Predictions of a model fitted to DFT for real and hypothetical materials (not simulated directly).

1. Zr2V3Tc (space group R-3m), (11-23) surface: ML-DFT (LDA) surface energy per unit area 2.68 J m⁻²
2. Cs8 Cu1 (space group I4/m), (001)-oriented surface: ML-DFT (r2SCAN) surface energy per unit area 0.07 J m⁻²
3. TiTa2Ir8Al (space group P3m1), (0001) surface: ML-DFT (r2SCAN) surface energy per unit area 2.10 J m⁻²
4. InTe (space group I4/mmm), (310) surface: ML-DFT (r2SCAN) surface energy per unit area 0.22 J m⁻²